Estimated by a model fitted to DFT

hexagonal LiPd(10-10)/tetragonal Ta$_{2}$Si(101) was studied in ML-predicted r²SCAN+rVV10, where its work of separation per unit area equals 3.8 J/m². B2 TbZn(111)/cubic SrMg(110) was studied in ML-predicted r²SCAN+rVV10, where its work of separation per unit area equals 1.5 J/m².